Estimates for ideal, clean interfaces

We ran estimated r2SCAN+rVV10 on ZrN (100) on top of Zr (10-11) and found that its interfacial work of separation is 3.11 J m-2.
When NbSe2 (0001) on top of TiRe (100) is calculated with estimated r2SCAN+rVV10, the interfacial work of separation is 2.64 J m-2.
We ran estimated r2SCAN+rVV10 on Ba2ZnO3 (001) on top of PdS2 (001) and found that its interfacial work of separation is 0.6 J m-2.
We ran estimated r2SCAN+rVV10 on Cr3C2 (001) on top of AlGaAs2 (001) [zincblende (100)] (remark: this method failed a lab check: work of separation) and found that its interfacial work of separation is 2.38 J m-2.
We ran estimated r2SCAN+rVV10 on Fd-3m LiZn(110) on Fm-3m HfB12(110) and found that its interfacial work of separation is 3.27 J m-2.
When Ag (111) deposited on AlN (10−10) is calculated with estimated r2SCAN+rVV10 (remark: this method failed its lab check), the interfacial work of separation is 1.52 J m-2.
When Pd13Te3 (100) on top of SiC (110) [F-43m] is calculated with estimated r2SCAN+rVV10 (remark: this method failed a lab check: work of separation), the interfacial work of separation is 3.03 J m-2.
When ZrGe (001) on top of Ge (111) is calculated with estimated r2SCAN+rVV10 (remark: this method failed a lab check: work of separation), the interfacial work of separation is 2.29 J m-2.
When Ag3PS4 (010) on top of Er2O2Se (0001) is calculated with estimated r2SCAN+rVV10, the interfacial work of separation is 0.62 J m-2.
When R-3m CaGa2As2(11-20) on F-43m CdS(110) is calculated with estimated r2SCAN+rVV10, the interfacial work of separation is 0.76 J m-2.
When P4/mmm MnPt(110) on I-42d CdSiAs2(110) is calculated with estimated r2SCAN+rVV10 (remark: this method failed a lab check: work of separation), the interfacial work of separation is 2.05 J m-2.
We ran estimated r2SCAN+rVV10 on Ca3SnO (110) on top of KH (110) and found that its interfacial work of separation is 0.74 J m-2.
When AlAsO4 (10-12) on top of CsAu (110) is calculated with estimated r2SCAN+rVV10, the interfacial work of separation is 1.61 J m-2.
We ran estimated r2SCAN+rVV10 on P63/mmc LiO(11-20) on F-43m SiC(110) and found that its interfacial work of separation is 2.41 J m-2.
We ran estimated r2SCAN+rVV10 on ScAlN2 (010) [wurtzite (10-10)] on top of Li2Se (110) and found that its interfacial work of separation is 1.07 J m-2.
When Ccce AuSn4(010) on Fd-3m Si(110) is calculated with estimated r2SCAN+rVV10 (remark: this method failed a lab check: work of separation), the interfacial work of separation is 1.61 J m-2.
When I4/mmm TiGa3(112) on Fm-3m Au(111) is calculated with estimated r2SCAN+rVV10, the interfacial work of separation is 2.34 J m-2.
When Sb2Te2Se (0001) on top of Cr2O3 (0001) is calculated with estimated r2SCAN+rVV10, the interfacial work of separation is 0.51 J m-2.
When Cu (111) on top of MgPdF6 (0001) is calculated with estimated r2SCAN+rVV10 (remark: this method failed a lab check: work of separation), the interfacial work of separation is 2.47 J m-2.
When TiSi2 (021) [Cmcm] on top of Sb2Te3 (0001) is calculated with estimated r2SCAN+rVV10 (remark: this method failed a lab check: work of separation), the interfacial work of separation is 0.49 J m-2.
When Sc3InN (100) on top of SrTl (100) is calculated with estimated r2SCAN+rVV10, the interfacial work of separation is 1.88 J m-2.
We ran estimated r2SCAN+rVV10 on Sr (10-11) on top of Os (10-11) and found that its interfacial work of separation is 2.56 J m-2.
When V2AlC (0001) on top of Ba2ZnBi2 (011) is calculated with estimated r2SCAN+rVV10 (remark: this method failed a lab check: work of separation), the interfacial work of separation is 2.01 J m-2.
When Al (111) on top of Y5Ge3 (0001) is calculated with estimated r2SCAN+rVV10, the interfacial work of separation is 1.93 J m-2.